hafnium vanadium rhenium oxide (Hf4V4Re2O25) in P-1 | ML-r2SCAN+rVV10 | cohesive energy of the solid 6.6 eV per atom
ruthenium rhodium selenide (RuRhSe2) in P-4m2 | ML-r2SCAN+rVV10 | Poisson's ratio (μ) 0.27
titanium ruthenium boride (TiRuB) in P-62m | ML-DFT (r2SCAN) | cohesive energy of the solid 6.5 eV per atom
BiCrO4H in C2/m | ML-DFT (r2SCAN) | binding energy of the hole polaron 185 meV
intermetallic YPdZn2 in Cmcm | ML-DFT (r2SCAN) | imaginary dielectric function ε2 (interband only) at 2 eV 15
Dy4Ni2Pt in P-1 | ML-DFT (r2SCAN) | elastic constant C11 105 GPa
La6Zr6SbC3S5 in P-6m2 | ML-DFT (r2SCAN) | largest intraband plasma frequency 2.9 eV
intermetallic Sc3RhIn3Sn2 in P-62m | ML-DFT (r2SCAN) | R at the reflectance dip 47 %
Ba7Ti(BO3)6 in R-3 | ML-DFT (r2SCAN) | F_vib(298 K) 50 meV atom⁻¹
ScSeF in Pnma | ML-DFT (r2SCAN) | energy distance from the lowest conduction band to the next 0.0 eV
La2Ni4Pt3As in P4mm | ML-DFT (r2SCAN) | reflectivity (550 nm) 54 %
Na3As3H8Br4 in Pmn21 | ML-r2SCAN+rVV10 | formation enthalpy with spin-orbit coupling -0.6 eV per atom
intermetallic La12Cu6Sn in Im-3 | ML-DFT (r2SCAN) | logarithmic derivative of the magnetic moment with respect to volume 4.0
intermetallic BaAu4SnBi2 in P4/mmm | ML-r2SCAN+rVV10 | lowest plasmon frequency 11 eV
CaAg4Sb2 in R-3m | ML-DFT (r2SCAN) | imaginary dielectric function ε2 (interband only) at 3 eV 15
calcium silver rhodium chloride (CaAgRhCl6) in P312 | ML-DFT (r2SCAN) | effective electron mass in the c direction 2.6 m₀
P-4m2 HgCdTe2(100) [zincblende (110)] on R-3 Ba2BiSbO6(10-14) | ML-r2SCAN+rVV10 with HSE06 band edges | barrier height for electrons going from Ba2BiSbO6 to HgCdTe2 -1.2 eV
Rh(001) on Ca-terminated CaZrO3(010) | ML-r2SCAN+rVV10 (remark: this method failed a lab check) | contact angle (CA) 121 degrees
Sc6Fe16Si7 in I4/m | ML-DFT (r2SCAN) | F_vib(100 K) 40 meV atom⁻¹
AgIn5S8 in P-42m | ML-r2SCAN+rVV10 | estimated slope of Eg versus the natural logarithm of volume -0.5 eV
intermetallic La2Cu2Zn in P4/mbm | ML-DFT (r2SCAN) | net magnetization 0.00 μB/atom
BiLaO3 in R3 | ML-r2SCAN+U and HSE06 | maximum longitudinal piezoelectric strain coefficient 71 pC/N
tungsten vanadium selenide (W3VSe8) in C2/m | ML-r2SCAN+rVV10 | spin polarization of the current -12 %
Sr3Ga2(HPO3)6 in R-3 | ML-r2SCAN shifted to the HSE06 gap | RI at 589 nm 1.7